Machine-learning estimates, not calculations

Im-3m Li(110) on Pm-3m NdCd(110) by ML-estimated r2SCAN+rVV10 -> separation work 1.4 J/m^2
SnO2 (100) on a LaCuOS (101) substrate by ML-estimated r2SCAN+rVV10 -> separation work 1.3 J/m^2
SmRh (100) on an AuI (001) substrate by ML-estimated r2SCAN+rVV10 (remark: this method failed a lab check: work of separation) -> separation work 1.5 J/m^2
Ti (10-10) on a LuIr2 (110) substrate by ML-estimated r2SCAN+rVV10 -> separation work 5.6 J/m^2
Bi (01-12) on a Ni3C (01-12) substrate by ML-estimated r2SCAN+rVV10 -> separation work 2.5 J/m^2
Fm-3m Co2MnSi(211) on Pm-3m NbIr3(100) by ML-estimated r2SCAN+rVV10 -> separation work 5 J/m^2
InBO3 (10-14) on a CaMgC2O6 (10-14) substrate by ML-estimated r2SCAN+rVV10 -> separation work 1.6 J/m^2
Al(111) on NiGe(011) (MnP structure) by ML-estimated r2SCAN+rVV10 (remark: this method has passed no lab check, and failed one on pairs that react) -> ideal work of separation (W_sep) 2 J/m^2
P63/mmc Ti2AlC(0001) on P-3m1 La2O2S(0001) by ML-estimated r2SCAN+rVV10 (remark: this method failed a lab check: work of separation) -> separation work 2 J/m^2
LaH2 (111) on a NiSb (10-10) substrate by ML-estimated r2SCAN+rVV10 -> separation work 1.5 J/m^2
Ru (10-10) on a TaAs (103) substrate by ML-estimated r2SCAN+rVV10 -> separation work 3.6 J/m^2
KBr (110)–Na (110) interface by ML-estimated r2SCAN+rVV10 (remark: this method failed a lab check: a work of adhesion's change between two substrates) -> ideal work of separation (W_sep) 0.2 J/m^2
BaAgSb (10-10) on a Li2Se (110) substrate by ML-estimated r2SCAN+rVV10 -> separation work 0.4 J/m^2
ZrO2-terminated BaZrO3 (001)–Fe (110) interface by ML-estimated r2SCAN+rVV10 (remark: this method failed a lab check: a work of adhesion's change between two substrates) -> ideal work of separation (W_sep) 1.6 J/m^2
IrO2 (100) on a K3AuO (110) substrate by ML-estimated r2SCAN+rVV10 (remark: this method failed a lab check: work of separation) -> separation work 1.3 J/m^2
tetragonal HfO2 (001) on a GaP (100) substrate by ML-estimated r2SCAN+rVV10 -> separation work 0.5 J/m^2